These calculated values have been blurred a little, so none is exact.

Density functional theory with approximate r2SCAN puts the segregation energy (from the interior of Si) for H (interstitial) at the boundary between the Si₀.₇₅Ge₀.₂₅ layer and the underlying Si(001) (0.84×10¹⁴ atoms/cm²) (remark: the alloy is an ordered stand-in) at -0.05 eV.
The binding energy (positive if they attract) (between neutral defects) obtained with approximate HSE06 for the N–Si complex (NC–SiC) in 4H-SiC is -0.32 eV.
We consider a Σ5(210) grain boundary in Co with S in hole 1, for which the approximate r2SCAN segregation energy per defect is -1.99 eV.
[approximate HSE06] The segregation energy (from the interior of In0.25Ga0.75As) for the Zn-for-Ga or Zn-for-In substitution at the heterointerface of In₀.₂₅Ga₀.₇₅As on (001)-oriented GaAs (1.56×10¹⁴ atoms/cm²) is about 0.05 eV.
For 1L-TiS₃ contacted by Os(0001) (remark: the sheet didn't stay whole), approximate r2SCAN+rVV10 gives the unrelaxed work of separation as 2.74 J/m².
Method: approximate PBE0; property: transition level above valence band (+3/+2); structure: Al on Y's site next to Si on Y's site in cubic Y2O3 (Ia-3) (remark: the host may rearrange around Al_Y–Si_Y(+3)); value: 0.97 eV.
Approximate r2SCAN with HSE06 band edges predicts the hole barrier for Rh₂Si on c-BN(001) (remark: this method failed its lab check) to be 2.34 eV.
The approximate r2SCAN+rVV10 with HSE06 band edges electron barrier from the lower sheet into the upper for ZrSe3 on WSi2N4 is about -1.2 eV.
For P on Si's site next to Zr on Si's site in α-quartz SiO2 (P3221), the approximate r2SCAN binding energy (positive if they attract) (P_Si(+1) + Zr_Si(0) → P_Si–Zr_Si(+1)) is about 0.4 eV.
Note that the approximate HSE06 migration barrier (within the (0 0 1) plane) for Pt hopping between interstitial positions in hexagonal BN (charge state 0) is about 0.2 eV.
The table lists the approximate HSE06 binding energy (positive if they attract) (Fe_Ga(0) + N_O(+1) → Fe_Ga–N_O(+1)) for the Fe–N complex (FeGa–NO) in monoclinic Ga₂O₃ as -0.26 eV.
